Q: What does ML-HSE06 + spin-orbit coupling give for an InₓGa₁₋ₓP (x = 0.8125)/Hg₀.₃₇₅Zn₀.₆₂₅S₀.₀₆₂₅Se₀.₉₃₇₅ heterostructure, (001) orientation, at the in-plane lattice constant of InP (remark: this method failed a lab check)?
A: The valence band offset ΔE_v (positive if lower in Hg₀.₃₇₅Zn₀.₆₂₅S₀.₀₆₂₅Se₀.₉₃₇₅) is 0.13 eV.

Q: What does ML-r2SCAN+rVV10 give for Fm-3m Al(100) on Pnma PdGe(011) (remark: this method failed a lab check)?
A: The separation work is 1.93 J/m2.

Task: estimate the ML-r2SCAN+rVV10 result for a film of FeB (210) on KF (100) (remark: this method failed a lab check).
Answer: separation work 0.42 J/m2

Task: estimate the ML-r2SCAN meta-GGA result for trigonal PdIn₃Mg₁₂Ca₃ (space group P3̄1m).
Answer: ħω_p 4.00 eV

Task: estimate the ML-r2SCAN+rVV10 with HSE06 band edges result for the ZrC (100)/RbBr (100) interface, fit 2 (remark: this method failed a lab check).
Answer: φ_Bn 2.11 eV

Q: What does ML-r2SCAN meta-GGA give for the (110) surface of CuAl2Sb (space group Fm-3m)?
A: The ΔE_ads(H₂O) at the r²SCAN level is -0.57 eV.

Task: estimate the ML-r2SCAN+rVV10 with HSE06 band edges result for a TaN (100) contact to 1L-MoSe₂ (remark: this method failed a lab check).
Answer: φ_Bn 0.46 eV

Q: What does ML-r2SCAN meta-GGA give for the Se–Sc antisite pair in orthorhombic Sc₉Se₂ (space group Pbam) (charge: 0)?
A: The energy required to interchange two atoms on nearby lattice sites is 2.33 eV.

Task: estimate the ML-r2SCAN+rVV10 with HSE06 band edges result for NiAl (110)/CaMoO₄ (001).
Answer: φ_Bn 0.53 eV

Task: estimate the ML-r2SCAN+rVV10 with HSE06 band edges result for Re (0001)/Li₂O (110).
Answer: φ_Bn 3.39 eV

Task: estimate the ML-r2SCAN meta-GGA result for the (110) orthorhombic MgF₂ surface (space group Pna2₁).
Answer: ionisation energy 8.95 eV

Q: What does ML-r2SCAN meta-GGA give for orthorhombic Cu₃Te₂Pd₁₅Se (space group Cccm)?
A: The predicted bandgap is 0.00 eV.